Q: What does ML-r2SCAN+U give for CsVO(PO4) (Fm-3m)?
A: The estimated band gap is 2.1 eV.